Crystal & Space group & Case & Functional & Result \\
\hline
LuTiMnFeO5 & P4/mmm & - & ML-r²SCAN & molecular-field ordering temperature 583 K \\
HfSnNb2(PO4)6 & R3 & temperature: 300 K & ML-r²SCAN & percentage contribution of four-phonon processes to the scattering of heat-carrying phonons 32.7 \\
W2OSe3 & P-6m2 & - & ML-r²SCAN+rVV10 shifted to the HSE06 gap & index of refraction at 589 nm 4.02 \\
BeGeSb2 & I-42d & at 300 K & ML-r²SCAN+rVV10 & median lifetime of heat-carrying phonons 186 ps \\
HfPd3 & Pm-3m & - & ML-r²SCAN & first (lowest) plasmon energy 9.7 eV \\
Zr2Co2Zn & P4/mbm & neutral zinc-site vacancy (VZn), under zinc-rich conditions & ML-r²SCAN & formation energy before relaxation 1.98 eV \\
Cd2OSe & I-42d & - & ML-r²SCAN & A_U 1.96 \\
MnAsP2O6 & P-1 & - & ML-r²SCAN+U+rVV10 & crystallographic density D_x 3.55 g/cc \\